# Estimates from a network trained on simulations

an ML model of the study of a defect (r2SCAN, against HSE06's band edges) run on CdZnGe2P4 (space group I-4), sodium interstitial defect (remark: further charges may be stable) finished: defect formation energy (DFE) with EF at the center of the band gap, under defect-favoring growth conditions = 1.75 eV
ML-r2SCAN run on Ti5Ge2C3 (space group R-3m) finished: formation energy from the elements = -0.95 eV/atom
ML-r2SCAN+rVV10 run on Cd(NH3)2F2 (space group C2/m) finished: bulk modulus = 32.8 GPa
ML-r2SCAN+rVV10 run on non-crystalline Se57Ge25P18 (remark: a learned potential made the glass) finished: formation energy per atom (E_form) = -0.11 eV/atom
ML-r2SCAN run on HgCe(PO4)2 (space group C2/m) finished: formation energy from the elements = -2.44 eV/atom
ML-r2SCAN run on iridium (space group Im-3m), aluminum dissolved at low concentration finished: solution energy relative to the elemental solute = -1.78 eV
ML-r2SCAN run on HfFe2Zn9 intermetallic (space group P3_212) finished: predicted VBM–CBM gap = 0.00 eV
ML-r2SCAN run on C16H14IN5 (space group P21) finished: ion-clamped dielectric constant (r²SCAN) = 3.11
ML-HSE06 run on SiSnGeAs2P2 (space group Pc) finished: predicted VBM–CBM gap = 0.90 eV
ML-r2SCAN+rVV10 run on CdSnGeBi2 (space group I4/mmm) finished: modulus of rigidity = 15.7 GPa
ML-r2SCAN with HSE06's shift run on non-crystalline SiO2-GeO2 (molar ratio 88:12) (remark: a learned potential made the glass; this method failed a lab check) finished: predicted optical band gap Eg from the Tauc plot = 6.48 eV
ML-r2SCAN, quasi-harmonic to first order run on LiPa3O8 (lithium protactinium oxide) (space group P2_1/c) finished: average linear CTE at room temperature (r2SCAN) = 10.1 ppm/K
ML-r2SCAN+rVV10 with HSE06 band edges run on Pd(111) deposited on valentinite-structured Sb2O3(100) finished: n-type barrier height = 1.61 eV
ML-r2SCAN run on vanadium sesquisulfide(100) surface (space group P2_1/m), from the bulk band edges finished: VBM depth below vacuum = 5.38 eV
ML-HSE06 run on MgCdSn2As4 (magnesium cadmium tin arsenide) (space group I-4), gallium atom occupying a magnesium lattice site (remark: further charges may be stable) finished: charge-state transition level (+1/0) referenced to the VBM = 0.80 eV
ML-r2SCAN run on NaReSiO6 (space group P2/c) finished: predicted VBM–CBM gap = 3.23 eV
ML-r2SCAN+rVV10 with HSE06 band edges run on aragonite-type LaBO3(101)/trigonal Sm2O2S(01-11) heterojunction (remark: 4f levels left out) finished: valence band offset of the film with respect to the substrate = -1.56 eV
ML-r2SCAN with HSE06's shift run on a-Ga55Si37Ba8 (remark: a learned potential made the glass; this method failed a lab check) finished: predicted optical band gap Eg from the Tauc plot = 1.22 eV
ML-r2SCAN run on non-crystalline S30Te26Sn22Sb22 (remark: a learned potential made the glass) finished: static relative permittivity = 38.5
ML-r2SCAN+rVV10 run on tribarium diphosphide (space group I-42d) (remark: without LO-TO splitting) finished: highest optical phonon frequency at Γ = 218 cm⁻¹
ML-r2SCAN run on ScTi5N4 (scandium titanium nitride) (space group Pmmm), (111)-oriented surface finished: surface energy σ = 1.90 J m-2
ML-r2SCAN with HSE06 band edges run on TaMoN/CdZnTe2(110) contact (remark: this method failed a lab check) finished: n-type barrier height = 0.51 eV
ML-r2SCAN run on Ag7V8O24 (silver vanadium oxide) (space group Pm) (remark: without LO-TO splitting) finished: highest optical phonon frequency at Γ = 949 cm⁻¹
an ML model of a learned potential run on non-crystalline SiO2–TiO2–Y2O3 (66.3 mol% SiO2, 25 mol% TiO2, 8.7 mol% Y2O3) finished: mass density = 2.99 g/cc